{"formula": "Sr3Sc2O5I2", "sg": "I4/mmm, tetragonal", "xc": "ML-HSE06+D3", "estimated lowest direct bandgap [eV]": 5.1}